# ML estimates for real and hypothetical materials

fcc Rh(100)/orthorhombic GeSe(001) by ML-r2SCAN+rVV10 with HSE06 band edges (remark: this method failed a lab check) => electron barrier 0.82 eV
C15 MgCu2(100)/trigonal CaZn2As2(0001) by ML-r2SCAN+rVV10 with HSE06 band edges (remark: this method failed a lab check) => electron barrier 0.83 eV
hexagonal Ti(10-10)/hexagonal MoTe2(0001) by ML-r2SCAN+rVV10 with HSE06 band edges (remark: this method failed a lab check) => electron barrier 0.46 eV
Pm-3m PrMg(110) on R-3m CaCN2(01-12) by ML-r2SCAN+rVV10 with HSE06 band edges (remark: this method failed a lab check; 4f levels left out) => electron barrier 1.44 eV
hexagonal TiB2(0001)/cubic SrO(100) by ML-r2SCAN+rVV10 with HSE06 band edges (remark: this method failed a lab check) => electron barrier 1.21 eV
cubic V3Sb(110)/cubic ZrO2(111) by ML-r2SCAN+rVV10 with HSE06 band edges (remark: this method failed a lab check) => electron barrier 1.01 eV
Fm-3m Ir(100) on Pm-3m KTaO3(100) by ML-r2SCAN+rVV10 with HSE06 band edges (remark: this method failed a lab check) => electron barrier 0.28 eV
fcc Pd(111)/tetragonal CdZnTe2(112) [zincblende (110)] by ML-r2SCAN+rVV10 with HSE06 band edges (remark: this method failed a lab check) => electron barrier 0.62 eV